Estimates from a network trained on simulations for possibly hypothetical materials (not simulated directly)

ML-DFT (r2SCAN) gives rhombohedral Li(OH)₂·H₂O (space group R3, rhombohedral) an electronic permittivity of 2.19.
ML-r2SCAN+U and HSE06 gives NiIn2GeO6 (space group C2221) an electronic permittivity of 4.24.
ML-DFT (r2SCAN) gives monoclinic bismuth phosphate (space group P2₁/c, monoclinic) an electronic permittivity by r2SCAN of 4.13.
ML-hybrid DFT (HSE06) gives tetragonal TiGeRuO₆ (space group P4₂nm, tetragonal) an electronic permittivity of 5.98.